Approximate values: calculated results with some random noise added.

Density functional theory with approximate HSE06 puts the barrier to migration along the (0 0 1) plane for Al_i diffusion in gallium nitride (charge state +3) at 1.38 eV.
Note that the approximate r2SCAN minimum segregation energy for Sc in Al at 600 K is about -0.8 eV.
At the approximate r2SCAN+rVV10 with HSE06 band edges level, the conduction band offset Ec(ZrS3) − Ec(WSe2) for the 2D heterostructure ZrS3/WSe2 is about -0.7 eV.
Approximate r2SCAN predicts the Arrhenius activation energy for diffusion for Si migration by the vacancy mechanism in Ni (Fm-3m, fcc, on Ni's site, paired with a vacancy of Ni) to be about 2.42 eV.
The approximate r2SCAN+rVV10 with HSE06 band edges number for the valence band offset Ev(MoSTe) − Ev(PtTeSe) of the 2D heterostructure PtTeSe/MoSTe (remark: unreliable, as it has next to no gap; this method failed a lab check: barrier for holes) is 1.05 eV.
The predicted hole injection barrier for CoSi on top of Si(001), with segregated Se (remark: this method failed its lab check), using approximate r2SCAN with HSE06 band edges, is about 0.6 eV.
As for a-Mo0.33Si0.67/Si interface model 2 with Sn_Si in plane 3 (site 3, 4 Si in the first shell), the ΔΦBn with approximate HSE06 (Ansatz, unrelaxed, spin orbit: False) comes out at about 0.0 eV.
The approximate r2SCAN number for the grain-boundary segregation free energy ΔG_seg of tin in silver at 500 K is about -0.05 eV.
With the approximate r2SCAN+rVV10 functional, the work of separation W_sep for La2Pd2O5(110) (P42/m) with a PdCoO2(0001) (R-3m) overlayer (remark: this method failed a lab check: work of separation) works out to about 2.08 J/m².
Entry for C on O's site next to Sr on Hf's site in HfO2 (Pca21) (remark: C_O–Sr_Hf(+5) has rearranged away from the named sites; C_O–Sr_Hf(+5) may not be converged; C_O–Sr_Hf(+4) has rearranged away from the named sites; C_O–Sr_Hf(+4) may not be converged): approximate HSE06 (+4/+5) thermodynamic transition level above the valence band edge = about -0.1 eV.
Approximate r2SCAN | the In0.25Ga0.75N/GaN(0001) interface | conduction band offset Ec(In0.25Ga0.75N) − Ec(GaN) | about -0.51 eV
For Al on Hf's site next to S on O's site in monoclinic HfO2 (P21/c) (remark: a level of Al_Hf–S_O may be missing), the metastable (+2/+3) thermodynamic transition level above the valence band edge at the approximate HSE06 level of theory is 3.3 eV.
Question: For Ru migration by the interstitial mechanism in Al2O3 (C2/m, θ-phase, charge +1, unpaired electrons: 1), what is the upper limit of the migration energy within the (2 0 -1) plane in approximate r2SCAN? Answer: 2.24 eV.
Note on a pair made of a vacancy on the Hf sublattice and a F atom occupying an O lattice site (V_Hf–F_O) in monoclinic hafnium oxide: lowest energy found relative to the nearest-neighbour configuration for defects 4.98 Å apart in charge state -3 with approximate r2SCAN is about 1.3 eV.
The approximate r2SCAN with HSE06 band edges functional places the electron injection barrier for Ni3Si on Si(001), with segregated S (remark: this method failed its lab check) at about 0.69 eV.
